Approximate values from a learned model for materials that may not exist (not calculations).

We ran ML-r²SCAN on ordered Mg0.2Cd0.8O (0001) (P-6m2, #187) and found that its work function is 5.08 eV. We ran ML-r²SCAN on CsSn3Au2 (21-31) (P6/mmm, #191) and found that its work function is 3.51 eV. We ran ML-r²SCAN on the (001) surface of KCuScSe3 (P21/m) and found that its work function is 4.12 eV. When Co6ZnGa (10-13) (P-6m2, #187) is calculated with ML-r²SCAN, the work function is 4.52 eV. We ran ML-r²SCAN+rVV10 on the (106) surface of BaSrRhAs (Amm2) and found that its work function is 2.50 eV. We ran ML-r²SCAN+rVV10 on the (110) surface of BaPt3Ge2 (Cmmm) and found that its work function is 3.03 eV. We ran ML-GGA-PBEsol on CaMg2Si2 (10-12) (P-3m1, #164) and found that its work function is 3.74 eV. When FeSc2Pt2 (100) (P4/m, #83) is calculated with ML-r²SCAN, the work function is 3.62 eV.